Crystal; Space group; System; Theory; Remark; Result
Al2Li2Mg2N6Sr3; Cm, No. 8; substitutional Os on the N site; ML-hybrid DFT (HSE06); further charges may be stable; charge-state transition level (1+/0) referenced to the VBM 1.24 eV
film of zinc tin arsenide (110) (I-42d) on silicon (100) (Fd-3m), lattice match 2; -; -; ML-r²SCAN+rVV10 with HSE06 band edges; -; VBM of ZnSnAs2 relative to Si 0.08 eV
Ca3InPt8; R3m, No. 160; -; ML-DFT (r2SCAN); -; ΔH_f -0.88 eV/atom
amorphous Fe74H26 at 1.891 g/cm³; -; -; ML-r²SCAN+rVV10; a learned potential made the glass; formation energy 0.15 eV/atom
NiBi2GeO6; R3; -; ML-DFT (r2SCAN); -; bulk modulus B_0 117 GPa
CoF6Sn(0 1 0) slab; Cc, No. 9; -; ML-DFT (r2SCAN); -; ionization potential (IP) 7.11 eV
a-Si0.91Hf0.09O1.607N0.262; -; -; ML-r²SCAN+rVV10; a learned potential made the glass; dens. 2.91 g/cm^3
amorphous 73SnO2–27GeO2 (mol%); -; -; ML-r²SCAN+rVV10; a learned potential made the glass; dens. 5.97 g/cm^3
As2Ba4Bi6MoV4W3; I4/mmm, No. 139; -; ML-DFT (r2SCAN); -; shear modulus μ 27.3 GPa
Cr4HfSc2TiZr3; F-43m, No. 216; -; ML-DFT (r2SCAN); -; plasma frequency 2.05 eV
film of zirconium germanate (001) (I41/a) on SrAgP (10-12) (P63/mmc); -; -; ML-r²SCAN+rVV10 with HSE06 band edges; -; VBM of ZrGeO4 relative to SrAgP -4.73 eV
amorphous In71Sn21Si4W4 oxide; -; -; ML-DFT (r2SCAN); a learned potential made the glass; total dielectric constant (electronic + ionic) 15.8
1L-GeS in contact with nickel (111); -; -; ML-r²SCAN+rVV10 with HSE06 band edges; this method failed a lab check; φ_Bn 0.93 eV
AsInS(10-13) slab; P3m1, No. 156; -; ML-DFT (r2SCAN); -; WF 4.88 eV
Cd5O10P2(0 1 0) slab; P-1, No. 2; -; ML-r²SCAN+U; -; ionization potential (IP) 6.53 eV
AgBHg2Te4; I-42m, No. 121; Hg antisite on the Ag site; ML-hybrid DFT (HSE06); further charges may be stable; charge-state transition level (1+/0) referenced to the VBM 0.78 eV